Rough figures, taken from calculations and perturbed at random.

Within the approximate r²SCAN approximation, the substitutional impurity energy on the gallium site in the bulk region of In₀.₅Ga₀.₅P, referenced to the principal interface site for B substituting for Ga or In at the In₀.₅Ga₀.₅P/GaAs(001) interface (1.56 × 10¹⁴ atoms per square centimeter) takes the value 0.07 eV.
Entry for the β-Al₁.₂₅In₀.₅Ga₀.₂₅O₃/β-Ga₂O₃ heterojunction (substrate: β-Ga₂O₃(2̄01)) (remark: this method failed a lab check: barrier for holes): approximate dielectric-dependent hybrid+SOC band offset VBM(β-Al₁.₂₅In₀.₅Ga₀.₂₅O₃) − VBM(β-Ga₂O₃) = about 0.02 eV.
In the approximate r²SCAN description of P on S's site next to Ti on Mo's site in 2H-MoS2 (P63/mmc) (remark: P_S–Ti_Mo(-3) may not be converged), the (2-/3-) triple acceptor level above the valence band is about 0.8 eV.
The bulk-to-interface segregation energy ΔE_seg (In₀.₅Al₀.₅As bulk reference) for Ge_Al, Ge_Ga or Ge_In at the In₀.₅Al₀.₅As/In₀.₅Ga₀.₅As(001) interface (1.44 × 10¹⁴ atoms per square centimeter), according to approximate HSE, is -0.06 eV.
